Estimates for ideal, clean interfaces

[ML-estimated r2SCAN+rVV10] hexagonal ZrB2(10-11) deposited on rhombohedral Bi2Te3(0001) (remark: this method failed a lab check: work of separation): ideal work of separation = 1.03 J m⁻²
[ML-estimated r2SCAN+rVV10] tetragonal TiAl3(001) deposited on cubic HoTe(100): ideal work of separation = 1.62 J m⁻²